Machine-learning estimates, not calculations

formula; theory; remark; result
Zr5Al3C (0001) [P6_3/mcm]/Ag2BaS2 (0001) [P-3m1] interface; ML-r²SCAN+rVV10; this method failed a lab check: work of separation; work of separation (WoS) 2.1 J/m^2
TmTl (100) [Pm-3m]/NiSb2 (010) [Pnnm] interface; ML-r²SCAN+rVV10; -; work of separation (WoS) 2.51 J/m^2
Pm-3m CoGa(110) on Pnma SrHfO3(001); ML-r²SCAN+rVV10; this method failed a lab check: work of separation; work of separation (WoS) 1.32 J/m^2
I4/mcm Zr2Ni(101) on P-62m SrAs(10-10); ML-r²SCAN+rVV10; this method failed a lab check: work of separation; work of separation (WoS) 2.33 J/m^2
I41/amd NbBO4(100) on I-42m Cu2ZnGeSe4(101); ML-r²SCAN+rVV10; -; work of separation (WoS) 0.43 J/m^2
Ir2P (100) [Fm-3m]/BaTe3 (001) [P-42_1m] interface; ML-r²SCAN+rVV10; this method failed a lab check: work of separation; work of separation (WoS) 2.74 J/m^2
Mo3Te4 (01-12) [R-3]/Ta5Ge3 (110) [I4/mcm] interface; ML-r²SCAN+rVV10; -; work of separation (WoS) 1.77 J/m^2
LaTe (100) [Fm-3m]/ZrO2 (001) [P4_2/nmc] interface; ML-r²SCAN+rVV10; this method failed a lab check: work of separation; work of separation (WoS) 0.94 J/m^2
OsSb2 (010) [Pnnm]/BiVO4 (11-1) [C2/c] interface; ML-r²SCAN+rVV10; -; work of separation (WoS) 0.4 J/m^2
Sn (101) [I4_1/amd]/CdSnP2 (101) [I-42d] interface; ML-r²SCAN+rVV10; this method failed a lab check: work of separation; work of separation (WoS) 1.01 J/m^2
Th (111) [Fm-3m]/ScS (100) [Fm-3m] interface; ML-r²SCAN+rVV10; -; work of separation (WoS) 1.41 J/m^2
Pm-3m TmTl(110) on P-4m2 InGaAs2(112) [zincblende (110)]; ML-r²SCAN+rVV10; this method failed a lab check: work of separation; work of separation (WoS) 1.51 J/m^2
MgF2 (100) [P4_2/mnm]/SrAgP (0001) [P6_3/mmc] interface; ML-r²SCAN+rVV10; -; work of separation (WoS) 0.64 J/m^2
ScRh3 (100) [Pm-3m]/B6O (10-11) [R-3m] interface; ML-r²SCAN+rVV10; this method failed a lab check: work of separation; work of separation (WoS) 4.06 J/m^2
Mo3B2 (110) [P4/mbm]/SrS (100) [Fm-3m] interface; ML-r²SCAN+rVV10; this method failed a lab check: work of separation; work of separation (WoS) 1.2 J/m^2
Ag2SiO3 (001) [P2_12_12_1]/BP (100) [F-43m] interface; ML-r²SCAN+rVV10; -; work of separation (WoS) 2.22 J/m^2
TbZn (100) [Pm-3m]/Co2Si (001) [Pnma] interface; ML-r²SCAN+rVV10; -; work of separation (WoS) 3.68 J/m^2
Pnnm PtGe2(110) on Fm-3m Rh(100); ML-r²SCAN+rVV10; -; work of separation (WoS) 3.85 J/m^2
Na3OCl (110) [Pm-3m]/ZnSe2 (110) [Pa-3] interface; ML-r²SCAN+rVV10; -; work of separation (WoS) 0.98 J/m^2
Pm-3m YAg(110) on Immm V3B4(001); ML-r²SCAN+rVV10; -; work of separation (WoS) 3.31 J/m^2
In (101) [I4/mmm]/Ta2B (001) [I4/mcm] interface; ML-r²SCAN+rVV10; -; work of separation (WoS) 2.68 J/m^2
ZrW2 (100) [Fd-3m]/MgAu (111) [Pm-3m] interface; ML-r²SCAN+rVV10; -; work of separation (WoS) 3.42 J/m^2
Ni(111) on WSi2(001) (molybdenum disilicide structure); ML-r²SCAN+rVV10; this method has passed no lab check, and failed one on pairs that react; interfacial cleavage energy 4.62 J/m^2
Fm-3m Yb(111) on Fm-3m Co2MnGa(110); ML-r²SCAN+rVV10; -; work of separation (WoS) 2.69 J/m^2
V3Ge (111) [Pm-3n]/Li2O (111) [Fm-3m] interface; ML-r²SCAN+rVV10; this method failed a lab check: work of separation; work of separation (WoS) 1.7 J/m^2
Ni3C (10-14) [R-3c]/CuGaSe2 (110) [I-42d] interface; ML-r²SCAN+rVV10; this method failed a lab check: work of separation; work of separation (WoS) 2.35 J/m^2
P42/mnm Ti2N(111) on Pbcn Mo2C(010); ML-r²SCAN+rVV10; -; work of separation (WoS) 4.61 J/m^2
Im-3m V(100) on R32 Ni3S2(21-31); ML-r²SCAN+rVV10; -; work of separation (WoS) 4.15 J/m^2
Bi12SiO20 (110) [I23]/AlF3 (10-14) [R-3c] interface; ML-r²SCAN+rVV10; -; work of separation (WoS) 0.9 J/m^2
HfO2 (210) [Pca2_1]/CaSnF6 (01-12) [R-3] interface; ML-r²SCAN+rVV10; -; work of separation (WoS) 0.96 J/m^2
CaTiO3 (010) [Pnma]/Cu2ZnGeS4 (001) [I-42m] interface; ML-r²SCAN+rVV10; -; work of separation (WoS) 0.98 J/m^2
Pd2Ge (11-21) [P-62m]/NaI (110) [Fm-3m] interface; ML-r²SCAN+rVV10; this method failed a lab check: work of separation; work of separation (WoS) 0.57 J/m^2